Learned estimates of DFT results:

compound  space group  functional  C13 [GPa]
FeAs(P₂O₇)₂  P1  ML-r2SCAN+U  32
CaLa₂PtIn₃Ge₂  Amm2  ML-DFT (r2SCAN)  46
C16H12Ag2Zn8  P-1  ML-r2SCAN+rVV10  24
Pr₇CrNb₈O₃₂  C2  ML-DFT (r2SCAN)  102
CsTmGeS4  P212121  ML-r2SCAN+rVV10 and r2SCAN  12
Ra₆CuIn₂N  C2/m  ML-DFT (r2SCAN)  13
Mn₂Fe₅Zn  I4/mmm  ML-DFT (r2SCAN)  118
Sc₂CuAg₄Sn  R3̄m  ML-DFT (r2SCAN)  63
ZrNiAl5  P4/mmm  ML-DFT (r2SCAN)  69
Y₂MnNi₄Ge₃  P4̄m2  ML-DFT (r2SCAN)  111
Ir₉Al₅B₄  P6̄2m  ML-DFT (r2SCAN)  185
Au₂InPdSe₄  P1  ML-r2SCAN+rVV10  31
Y₂Rh₄Pd₂B  I4/mmm  ML-DFT (r2SCAN)  133
Ag₆Au₂Zn  C2/m  ML-DFT (r2SCAN)  87
Ni₉InSn₂  P4/mmm  ML-DFT (r2SCAN)  147
Be3ZnFe5Rh4Au4  R32  ML-DFT (r2SCAN)  125
BaAuFeO₄  I4mm  ML-r2SCAN+U  65
Zr₂TiZn₃  Immm  ML-DFT (r2SCAN)  80
CoAuTe₄  C2/m  ML-DFT (r2SCAN)  29
YIrO4  P21/c  ML-DFT (r2SCAN)  118
Cr2In9Ga  P4/mmm  ML-DFT (r2SCAN)  41
La₃Rh₂Si₄  C2/m  ML-DFT (r2SCAN)  60
Ta₅Mg₄F  P4/mmm  ML-DFT (r2SCAN)  69
Y₃FeTe₂  I4/mmm  ML-r2SCAN+rVV10  26